# ML estimates (not first-principles results)

an ML model of a learned potential run on amorphous Si65Ir30Ta5 oxynitride with 17% N finished: density = 3.72 g/cm³